Estimates, from a fitted model

Each compound, then its ML-estimated modulus of elasticity [GPa]
Ho0.99Lu0.01Al5.7, 115
P2S2O11, 67
Nb2Zr, 65
Ag2CdS2, 49.5
Hg3.4Ge0.6N0.95, 34.3
NdZrNb, 64
Lu1.88Y0.12Ge2O7 (No. 92), 177
Hf0.56Nb0.44B2, 558
Na2YSi3AgO9, 94
Ni4Sb10.7Sn1.3, 107
Sc4MgCo, 80
ZrTiTaNbCrC5, 451
DyNaGe, 82
Ru3Al, 235
Y0.8Zr0.2, 65
In0.2La0.8PtBN (No. 129), 172
NiNbTaZrHfC5, 372
Ti0.418Mo0.022Ta0.48Cr0.08C (No. 225), 499
Pm-3m Tm3SnC, 169
Ba3Fe0.5Sc1.5O5S, 114
Ga4Al3YSe12 (No. 155), 53
Ag2S0.02Se0.98, 35.8
Gd4N2Se3, 92
Mo2AgAs3O13, 74
SiC6, 807
Ti0.55V0.45C, 478
Zr0.05Ta0.95C0.98, 508
Zr4Cu3CaO12, 234
Ti0.94Ce0.06, 101
SnZrO4, 234
ZnNi2Sb2Pd, 130
CoTbP2, 196